Machine-learning estimates, not calculations

Co in interstitial configuration in the +3 charge state in GeO2 (P3121) (α-quartz) was studied in estimated r2SCAN, where its kinetic barrier to long-range diffusion equals 0.47 eV.

The +1 state of Sn_int in GaAs (F-43m) (zinc-blende) was studied in ML-estimated r2SCAN, where its hopping barrier for long-range diffusion equals 1.02 eV.

Ga in interstitial configuration in charge state +3 in ZnSe (F-43m) (zinc-blende) was studied in estimated r2SCAN, where its migration energy equals 1.27 eV.

Mobile interstitial Hf carrying total charge 0 in zinc-blende ZnS was studied in estimated r2SCAN, where its migration enthalpy equals 1.27 eV.

Within ML-predicted r2SCAN, interstitial Ta in charge state +1 in SiC (4H) is found to have a diffusion barrier of 2.46 eV.

Pt_int in charge state +2 in YF3 (orthorhombic) was studied in surrogate r2SCAN, where its migration barrier equals 1.98 eV.

Within surrogate HSE06, Pd migration by the interstitial mechanism in HfSiO4 (I41/amd) (zircon-type, charge +3) is found to have an energy barrier for diffusion (excluding formation) of 0.94 eV.

Interstitial Pd atoms, q = +2 in Si (diamond-cubic) was studied in ML-predicted r2SCAN, where its migration energy equals 0.63 eV.

Within ML-r2SCAN, Y interstitial, q = +3 in zircon, ZrSiO4 is found to have a long-range migration barrier of 0.69 eV.

The interstitial As atom, q = +3 in LaAlO3 (rhombohedral) was studied in ML-estimated r2SCAN, where its activation energy for migration equals 1.9 eV.

As substituting Ag and migrating via a Ag vacancy in fcc Ag was studied in ML-estimated r2SCAN, where its energy barrier for diffusion (excluding formation) equals 0.52 eV.

Within ML-r2SCAN, interstitial H atoms carrying total charge -1 in SiO2 (α-quartz) is found to have a rate-limiting migration barrier of 0.73 eV.

S in interstitial configuration in the +4 charge state in rutile SnO2 was studied in ML-estimated HSE06, where its diffusion barrier equals 1.54 eV.

Within surrogate r2SCAN, Cd migration by the vacancy mechanism in NiSi2 (Fm-3m) (fluorite-type, on Si's site, paired with a vacancy of Si) is found to have a kinetic barrier to long-range diffusion of 1.83 eV.

Within ML-r2SCAN, Nb on Zn moving with a neighbouring V_Zn in the +1 charge state in zinc-blende ZnTe is found to have a migration barrier of 1.56 eV.

F(As) diffusing via V(As) carrying total charge +3 in AlAs (F-43m) (zinc-blende) was studied in ML-predicted r2SCAN, where its diffusion barrier equals 2.4 eV.